crystal & symmetry & system & theory & remark & result \\
\hline
γ-TaON & - & cobalt incorporated on the tantalum sublattice & ML-r²SCAN with HSE06 band edges & further charges may be stable & transition level above valence band (+1/0) 0.7 eV \\
SrAl$_{2}$GeO$_{6}$ & Cmcm & - & ML-PBE0 & - & energy of formation -2.8 eV/atom \\
NdRh2Si2 & I4/mmm & (103) facet & ML-DFT-r2SCAN & - & surface energy 1.6 J/m2 \\
Ca5ThZrGe3N10 & P2/m & at 300 K & ML-DFT-r2SCAN & - & isotopically pure lattice thermal conductivity 2.9 W/(m K) \\